Estimates, from a fitted model

ML-estimated high-frequency relative permittivity
SrSmGaO4: 3.97
Ba₂Ni(ClO)₂: 3.85
Bi₀.₆₈Sc₀.₃₂VO₄: 5.3
SmSeO₃ (Pnma): 3.92
Cr₂CdSe₀.₆O₃.₄: 5.2
Sr₃Fe₇B₆Sb₂O₂₅: 3.53
BaSm₂O₄: 4.14
TlI₃ (thallium triiodide): 7.3
V₂TeO₆: 5.4